Surrogate-model predictions

ML-DFT-HSE06 gives a complex of indium substituting for boron and copper at an interstitial site (In_B–Cu_i) in hexagonal BN a pair binding energy (neutral defects, positive if bound) of 1.77 eV.
ML-DFT-r2SCAN gives Fe migration by the interstitial mechanism in TiO2 in I41/amd (anatase, charge +2) a migration barrier of 0.81 eV.
estimated DFT-HSE06 predicts that a complex of tin substituting for aluminum and a vacancy on the aluminum sublattice (SnAl–VAl) in AlN (remark: shallow levels aren't counted) has an acceptor level (0/-) above Ev of 2.04 eV.
ML-estimated DFT-HSE06 gives S on O's site next to S on O's site in bixbyite In2O3 in Ia-3 a pair binding energy ((S_O-S_O)⁰ from S_O⁰ + S_O⁰, positive if bound) of 0.21 eV.
ML-predicted DFT-HSE06 gives a complex of substitutional palladium and substitutional antimony (PdSi–SbSi) in Si (remark: shallow levels aren't counted) a donor level (+/0) below Ec of 0.62 eV.
ML-estimated DFT-HSE06 gives a complex of gallium substituting for zirconium and tin substituting for zirconium (GaZr–SnZr) in zircon (ZrSiO4) (remark: shallow levels aren't counted) an acceptor level (0/-) above Ev of 0.74 eV.
ML-estimated DFT-HSE06 gives a complex of yttrium substituting for zinc and zinc on the gallium site (YZn–ZnGa) in InGaZnO4 in No. 10 (alloy with ordered site occupancy) a pair binding energy ((Y_Zn-Zn_Ga)⁺ from Y_Zn⁺ + Zn_Ga⁰, positive if bound) of 0.11 eV.
ML-predicted DFT-HSE06 gives a complex of iron substituting for gallium and copper at an interstitial site (Fe_Ga–Cu_i) in GaN a pair binding energy (Fermi level at the conduction band minimum, positive if bound) of 1.1 eV.
ML-DFT-r2SCAN gives vacancy-mediated niobium diffusion on the calcium sublattice in fluorite-type CaF2 (doubly negative) a migration barrier of 2.34 eV.
ML-estimated DFT-HSE06 gives vanadium diffusing interstitially in ZnTe (net charge 0) a migration barrier of 1.08 eV.
ML-predicted DFT-HSE06 predicts that a complex of a vacancy on the zirconium sublattice and a vacancy on the zirconium sublattice (VZr–VZr) in baddeleyite (ZrO2) (remark: shallow levels aren't counted) has a transition level (4-/6-) above Ev of 2.71 eV.
surrogate DFT-HSE06 predicts that a complex of rhenium substituting for silicon and tellurium substituting for nitrogen (ReSi–TeN) in Si2N2O in No. 36 has a pair binding energy ((Re_Si-Te_N)⁻ from Re_Si⁰ + Te_N⁻, positive if bound) of 2.25 eV.